Estimated by a model fitted to DFT

Compound, Functional, Remark, Work of separation W_sep [J m-2]
cubic iron (110) on tetragonal silver zinc tin sulfide (103), ML-r2SCAN+rVV10, this method failed a lab check: work of separation, 2.51
rhombohedral RbTmO2 (10-14) on orthorhombic gadolinium orthogallate (100), ML-r2SCAN+rVV10, -, 1.42
tetragonal Pt3Ge (101) on rhombohedral KLaTe2 (0001), ML-r2SCAN+rVV10, this method failed a lab check: work of separation, 0.4
tetragonal Hf3Si2 (100) on tetragonal tungsten disilicide (001), ML-r2SCAN+rVV10, -, 3.74
cubic Pd3Sn (111) on cubic cobalt aluminide (100), ML-r2SCAN+rVV10, -, 3.89
Os(0001) on ReO3(110) (rhenium trioxide structure), ML-r2SCAN+rVV10, "this method has passed no lab check, and failed one on pairs that react", 1.11
orthorhombic BaAg2 (011) on cubic cesium (110), ML-r2SCAN+rVV10, -, 0.4
cubic scandium trialuminide (110) on cubic SmRh (110), ML-r2SCAN+rVV10, -, 2.71
hexagonal niobium digermanide (10-10) on orthorhombic ScAlN2 (110) [wurtzite (10-10)], ML-r2SCAN+rVV10, this method failed a lab check: work of separation, 2.55
rhombohedral sodium bismuthate (0001) on cubic rubidium oxide (111), ML-r2SCAN+rVV10, -, 0.78
hexagonal zirconium (0001) on tetragonal VNi3 (112), ML-r2SCAN+rVV10, -, 4.63
cubic iridium (111) on tetragonal TaRu (110), ML-r2SCAN+rVV10, -, 6.11
cubic LaPt2 (111) on hexagonal Ti2AlN (0001), ML-r2SCAN+rVV10, -, 3.43
monoclinic tantalum oxynitride (100) on rhombohedral aluminum fluoride (01-12), ML-r2SCAN+rVV10, -, 1.66
tetragonal titanium trialuminide (112) on tetragonal niobium phosphide (001), ML-r2SCAN+rVV10, -, 4.05
Pnma ZrGe(001) on P213 RuSi(100), ML-r2SCAN+rVV10, this method failed a lab check: work of separation, 2.89
Fd-3m NdMg2(111) on P42/nmc ZrO2(101), ML-r2SCAN+rVV10, this method failed a lab check: work of separation, 1.48
trigonal BaMg2Bi2 (10-11) on trigonal CaZn2P2 (10-11), ML-r2SCAN+rVV10, -, 0.7
tetragonal Sr2Nb5O9 (001) on monoclinic molybdenum dioxide (010), ML-r2SCAN+rVV10, -, 2.06
cubic iridium (100) on hexagonal scandium diboride (11-20), ML-r2SCAN+rVV10, -, 5.44
Im-3m Fe(100) on Cmce KO(010), ML-r2SCAN+rVV10, this method failed a lab check: work of separation, 1.61
cubic calcium (111) on tetragonal Ti5Si4 (001), ML-r2SCAN+rVV10, -, 2
orthorhombic dinickel silicide (100) on tetragonal dinickel boride (211), ML-r2SCAN+rVV10, -, 4.56
CuPd (110) on a ceria (110) substrate, ML-r2SCAN+rVV10, this method failed a lab check: a work of adhesion's change between two substrates, 1.55